PuCaRbCl6 (#163) by ML-r2SCAN+U → shear modulus 7 GPa
Pt2Ir3P2 (#166) by ML-r2SCAN+rVV10 → shear modulus 83 GPa
VTi2Sr2BaN6 (#11) by ML-DFT-PBEsol → shear modulus 45 GPa
Ni12Fe14Al17Mn7 (#38) by ML-DFT (r2SCAN) → shear modulus 75 GPa